Li5SbO5 (space group C2/m) | ML-r2SCAN+U | me*: 0.6 mₑ
Be4Cd6Te5Se5 (space group P-4) | ML-r2SCAN+rVV10 | E_f: -0.6 eV atom⁻¹